# Learned estimates of DFT results (not calculations)

Within ML-HSE06, F on O's site in CdZnO2 (Pna21) (remark: further charges may be stable) is found to have a (+/0) CTL above the VBM of 1.59 eV.
Within ML-r2SCAN with HSE06 band edges, v$_{Hf}$ in Hf1 O4 Sn1 (Cm, No. 8) (remark: further charges may be stable) is found to have a (+/0) CTL above the VBM of 1.15 eV.